Learned estimates of DFT results for known or invented materials:

According to ML-r2SCAN+rVV10, a film of TiAl(101) on ThH2-structured Pt<sub>2</sub>Si(101) (remark: this method failed a lab check) has a W<sub>sep</sub> of 3.51 J/m².

According to ML-r2SCAN+rVV10, a film of Cu(001) on fluorite-structured CaF<sub>2</sub>(110) (remark: this method failed a lab check) has a W<sub>sep</sub> of 0.53 J/m².

At the ML-r2SCAN+rVV10 level, a film of Ag(001) on lithium niobate-structured LiTaO<sub>3</sub>(11−20) (remark: this method failed a lab check) shows a W<sub>sep</sub> of 0.73 J/m².

At the ML-r2SCAN+rVV10 level, a film of Hf(0001) on Sr-terminated orthorhombic perovskite-structured SrZrO<sub>3</sub>(101) (remark: this method failed a lab check) shows a W<sub>sep</sub> of 1.51 J/m².

At the ML-r2SCAN+rVV10 level, a film of Al<sub>3</sub>Sc(111) on fluorite-structured NiSi<sub>2</sub>(111) (remark: this method failed a lab check) shows a W<sub>sep</sub> of 2.20 J/m².

According to ML-r2SCAN+rVV10, a film of Na(110) on CrB-structured VB(101) (remark: this method failed a lab check) has a W<sub>sep</sub> of 1.34 J/m².

At the ML-r2SCAN+rVV10 level, Ag(111) on MgF2(100) (rutile structure) (remark: this method failed a lab check) shows a W<sub>sep</sub> of 0.32 J/m².

According to ML-r2SCAN+rVV10, a film of Pb(111) on C(0001) (graphite type) (remark: this method failed a lab check) has a W<sub>sep</sub> of 0.37 J/m².

At the ML-r2SCAN+rVV10 level, a film of CuZn(110) on molybdenum disilicide-structured MoSi<sub>2</sub>(110) (remark: this method failed a lab check) shows a W<sub>sep</sub> of 2.97 J/m².

According to ML-r2SCAN+rVV10, Cu3Au(111) on SiO2(101) (α-cristobalite structure) (remark: this method failed a lab check) has a W<sub>sep</sub> of 0.32 J/m².

At the ML-r2SCAN+rVV10 level, Bi(0001) on Ti-ended Ti5Si3(10−11) (Mn5Si3 structure) (remark: this method failed a lab check) shows a W<sub>sep</sub> of 1.79 J/m².

According to ML-r2SCAN+rVV10, a film of Ga(010) on V-terminated cubic perovskite-structured SrVO<sub>3</sub>(001) (remark: this method failed a lab check) has a W<sub>sep</sub> of 1.00 J/m².